The numbers that follow are not calculations or measurements: all are machine-learned estimates of what the specified method would give. Some random noise has been added.

As for the W(110)/polar orthorhombic hafnia-type HfO2(110) stack with Ti at a coverage of 2/3 ML between the layers (remark: not checked against measurements), the relaxed interfacial work of separation with estimated r2SCAN comes out at about 2.4 J/m².
The table lists the estimated HSE06 binding energy (drop in energy from two distant neutral defects to one neutral pair) for the Hf_i defect directly beside the As_N substitutional defect in GaN (P63mc) as 0.8 eV.
The short answer is that the estimated r2SCAN+rVV10 work of separation (relaxed separated slabs minus the joined interface, per unit area, with the impurity on its preferred side) for a layer of Sb(0001) on a substrate of rock salt-type NaCl(001) with 5.6e14 C atoms per square centimetre sandwiched between them (remark: this method failed a lab check: a work of adhesion's change between two substrates) is 0.4 J/m².
At the estimated r2SCAN level, the segregation energy (negative when the best interface site is more stable than a site inside the semiconductor) for Cr at an interstitial site at the junction of amorphous Ta0.9Nb0.1O2.5 and Si(001) (remark: an idealized interface; a learned potential made the glass) is 0.1 eV.
The estimated HSE06 functional places the total complex binding energy (summed formation energies of the neutral constituents minus that of the neutral cluster) for a dopant-vacancy complex of composition B3SbV in Ge at about 2.2 eV.
Within the estimated r2SCAN approximation, the relaxed interfacial work of separation for Pd(001) on rock salt-type NbN(001) with F at an areal density of 10.3 nm^-2 where the two meet (remark: not checked against measurements) takes the value 0.2 J/m².
Q: What is the estimated HSE06 association energy (energy released on pairing, with all species neutral) for a complex of interstitial Fe and interstitial Al at nearest-neighbour separation in bixbyite In2O3? A: -0.23 eV.
In this work, the binding energy (neutral pair relative to its separate neutral parts, positive if bound) for Re on the B sublattice and an extra O atom between lattice sites in adjacent positions in the BAs lattice at the estimated HSE06 level is about 0.1 eV.
For the Sn(100)/V-ended V2AlC(0001) (211 MAX structure) interface after the addition of 0.50 ML of O (remark: this method has passed no lab check, and failed one on pairs that react), estimated r2SCAN+rVV10 gives the work of adhesion (energy per area to part the interface into relaxed surfaces, leaving the impurity where the energy is lower) as 1.58 J/m².
The table lists the estimated HSE06 neutral-state binding energy for rock-salt MgO with the Ga_Mg substitutional defect sitting right next to Sb occupying one Mg site as about 1.0 eV.
The table lists the estimated HSE06 pair binding strength (energy by which the neutral pair lies below its separate neutral constituents) for one Co atom in an interstitial position next to O on the Ge sublattice in SiGe (F-43m) as about 1.8 eV.
Method: estimated HSE06; property: total vacancy-dopant binding energy; structure: a vacancy with one Bi and three In on neighbouring lattice sites in germanium (remark: all defects neutral); value: 4.58 eV.
With the estimated r2SCAN functional, the segregation energy (minimum dopant energy over interface sites minus its energy within the semiconductor) for Ni at an interstitial site at the junction of BaGe and Si(111) (remark: an idealized interface) works out to -0.90 eV.
Applied to an interstitial Na atom held at a dopant-vacancy complex of composition Sb2V in silicon (remark: all defects neutral), estimated HSE06 gives the interstitial-to-cluster binding energy as about 1.64 eV.
Turning to a pair of adjacent defects in quartz-type GeO2 comprising one P atom in place of a host O atom and Ti on the Ge sublattice, the estimated HSE06 neutral binding energy (referenced to the two isolated neutral defects, positive if pairing is favoured) amounts to -0.9 eV.
